Surrogate-model predictions

We ran ML-hybrid DFT (HSE06) on the F_O–C_Zn center in zincite (zinc monoxide) (remark: shallow levels aren't counted) and found that its transition level above valence band (+3/+1) is 1.7 eV.